Surrogate-model predictions

According to ML-predicted r2SCAN+rVV10, rutile IrO2 (100) on top of cubic ZrN (100) has an interface separation energy of 3.9 J/m^2.
At the ML-predicted r2SCAN+rVV10 level, Fm-3m ZrB12(111) on R-3c LaAlO3(10-11) (remark: this method failed a lab check: work of separation) shows an interface separation energy of 1.7 J/m^2.
According to ML-predicted r2SCAN+rVV10, P4/mmm PdHg(101) on I4/mmm La2BiO2(103) has an interface separation energy of 1.1 J/m^2.
At the ML-predicted r2SCAN+rVV10 level, hexagonal NbSe2 (0001) on top of 4H SiC (0001)A (remark: this method failed a lab check: work of separation) shows an interface separation energy of 1.3 J/m^2.
According to ML-predicted r2SCAN+rVV10, rock-salt CdO (100) on top of orthorhombic GeS (001) has an interface separation energy of 0.8 J/m^2.
At the ML-predicted r2SCAN+rVV10 level, Heusler Co2FeSi (100) on top of cubic AuZn (100) shows an interface separation energy of 3.4 J/m^2.
According to ML-predicted r2SCAN+rVV10, W(110) on C(111) (diamond structure) (remark: this method failed its lab check) has a work of interfacial separation per unit area of 3 J/m^2.
According to ML-predicted r2SCAN+rVV10, cubic Nb3Pt (111) on top of hexagonal YGa2 (0001) has an interface separation energy of 4.1 J/m^2.
According to ML-predicted r2SCAN+rVV10, orthorhombic Ru2Si (100) on top of rhombohedral NaNO3 (11-20) (remark: this method failed a lab check: work of separation) has an interface separation energy of 1.1 J/m^2.
According to ML-predicted r2SCAN+rVV10, I4/mcm Pt3Ge(101) on I-4 Ti3Ge(101) has an interface separation energy of 4.5 J/m^2.
At the ML-predicted r2SCAN+rVV10 level, hexagonal YB2 (10-11) on top of rhombohedral YOF (01-12) (remark: this method failed a lab check: work of separation) shows an interface separation energy of 1.2 J/m^2.
According to ML-predicted r2SCAN+rVV10, P21/m Nb2Se3(10-1) on Pnma GeSe(100) (remark: this method failed a lab check: work of separation) has an interface separation energy of 0.3 J/m^2.
At the ML-predicted r2SCAN+rVV10 level, cubic Ge (110) on top of M'-GdTaO4 (001) shows an interface separation energy of 0.7 J/m^2.
At the ML-predicted r2SCAN+rVV10 level, Os (0001) on an Al2O3 (01−12) (corundum structure) substrate (remark: this method failed a lab check: a work of adhesion's change between two substrates) shows a work of interfacial separation per unit area of 1.5 J/m^2.
According to ML-predicted r2SCAN+rVV10, rhombohedral PdCoO2 (01-12) on top of tetragonal TiH2 (101) has an interface separation energy of 2.7 J/m^2.
At the ML-predicted r2SCAN+rVV10 level, tetragonal Ti4O5 (101) on top of fcc Pb (100) shows an interface separation energy of 1.8 J/m^2.
According to ML-predicted r2SCAN+rVV10, cubic Fe (110) on top of hexagonal Pt2Ge (10-11) has an interface separation energy of 3.6 J/m^2.
According to ML-predicted r2SCAN+rVV10, Cc Cu2GeS3(010) on Pnma Ca2GeO4(010) has an interface separation energy of 1.1 J/m^2.
At the ML-predicted r2SCAN+rVV10 level, cubic BaNbO3 (111) on top of trigonal SrMg2N2 (0001) (remark: this method failed a lab check: work of separation) shows an interface separation energy of 1.8 J/m^2.
According to ML-predicted r2SCAN+rVV10, orthorhombic PtSi (100) on top of β′-TaRu (101) has an interface separation energy of 3.9 J/m^2.
At the ML-predicted r2SCAN+rVV10 level, Fm-3m TaC(100) on P63/mmc Ti3SiC2(10-12) shows an interface separation energy of 3.1 J/m^2.
According to ML-predicted r2SCAN+rVV10, V(110) on Si-ended CoSi(111) (FeSi structure) (remark: this method has passed no lab check, and failed one on pairs that react) has a work of interfacial separation per unit area of 4.9 J/m^2.
At the ML-predicted r2SCAN+rVV10 level, orthorhombic CuTe (001) on top of tetragonal Sr3Ti2O7 (001) (remark: this method failed a lab check: work of separation) shows an interface separation energy of 0.3 J/m^2.
According to ML-predicted r2SCAN+rVV10, tetragonal MnGa (001) on top of L21 Co2MnAl (100) has an interface separation energy of 4.9 J/m^2.
At the ML-predicted r2SCAN+rVV10 level, fcc Ag (110) on top of orthorhombic Ag2SeO4 (111) (remark: this method failed a lab check: work of separation) shows an interface separation energy of 1.3 J/m^2.
According to ML-predicted r2SCAN+rVV10, orthorhombic SrZrO3 (001) on top of cubic RbCl (110) has an interface separation energy of 0.5 J/m^2.
At the ML-predicted r2SCAN+rVV10 level, cubic CoSi2 (110) on top of monoclinic Pd7Se2 (10-1) shows an interface separation energy of 3.2 J/m^2.
According to ML-predicted r2SCAN+rVV10, fcc Al (100) on top of trigonal BaMg2Sb2 (0001) (remark: this method failed a lab check: work of separation) has an interface separation energy of 0.8 J/m^2.
According to ML-predicted r2SCAN+rVV10, orthorhombic ZrGe2 (010) on top of hexagonal Re (10-10) has an interface separation energy of 4.4 J/m^2.
At the ML-predicted r2SCAN+rVV10 level, orthorhombic V2B3 (010) on top of cubic HfO2 (111) (remark: this method failed a lab check: work of separation) shows an interface separation energy of 2.3 J/m^2.
According to ML-predicted r2SCAN+rVV10, Fm-3m Rb2Se(111) on Pca21 Bi2MoO6(120) has an interface separation energy of 0.7 J/m^2.
According to ML-predicted r2SCAN+rVV10, Sn (100) on an Y2SiO5 (001) (X2 oxyorthosilicate structure) substrate (remark: this method failed a lab check: a work of adhesion's change between two substrates) has a work of interfacial separation per unit area of 0.6 J/m^2.